However they are worded, all statements below give machine-learned estimates of the named method's results, not calculations or measurements. Some random noise has been added.

The surrogate HSE data give the interstitial-to-cluster binding energy for Sc at an interstitial site attached to the In3V complex in diamond cubic Si (remark: all defects neutral) as about 1.4 eV.
The predicted E_bind for neutral defects (> 0 is attractive) for O on Si's site next to interstitial Pd in diamond cubic Si (Fd-3m), using surrogate HSE, is 2.1 eV.
For an interstitial nickel atom neighboring a substitutional platinum dopant in diamond-cubic Ge (Fd$\bar{3}$m, #227), we find the surrogate HSE complex binding energy (positive if bound) for neutral pair from neutral constituents to be 1.30 eV.
Density functional theory with surrogate r²SCAN puts the dopant segregation energy (positive if the dopant prefers the semiconductor interior to every interface site) for an interface between Au (fcc) and Ge (111) containing Bi on a host lattice site (remark: an idealized interface) at -1.07 eV.
Method: surrogate r²SCAN+rVV10; property: interfacial work of separation; structure: Nb (110) on S-terminated 211 MAX-type Ti2SC (0001) with 9.0 atoms of S per square nanometre between them (remark: this method has passed no lab check, and failed one on pairs that react); value: about 0.5 J m-2.
The surrogate HSE data give the binding energy E_b for neutral pair from neutral constituents (positive means attraction) for a Ni-for-Hf substitution paired with a Fe interstitial (Ni_Hf–Fe_i) in monoclinic HfO2 as 5.6 eV.
The predicted E_bind (> 0 is attractive) for neutral pair from neutral constituents for a complex of a missing Si atom and a Re substitutional on Si in zinc-blende SiGe (F-43m, no. 216, ordered alloy), using surrogate HSE, is 0.6 eV.
Checked the surrogate r²SCAN impurity-modified work of separation for Os (0001)/wurtzite-type ZnO (10-10) with 13.9 atoms/nm² of F between film and substrate (remark: not checked against measurements) and got 0.62 J m-2.
